Q: What does ML-r2SCAN+rVV10 give for K4Li2PaIn2Se8 [#14]?
A: The shear modulus μ is 14.5 GPa.

Task: estimate the ML-r2SCAN+rVV10 result for the (010) surface of PbY2Si2S8 [Cc].
Answer: ionisation energy 6.18 eV

Q: What does ML-r2SCAN+rVV10 give for a stack of two TiTeS monolayers (remark: this method failed a lab check)?
A: The ideal work of separation is 0.319 J m⁻².

Q: What does ML-r²SCAN give for glassy Co-Y-Al (19 at.% Y and 9 at.% Al, balance Co) (remark: a learned potential made the glass)?
A: The mass density (ρ) is 6.92 g/cm³.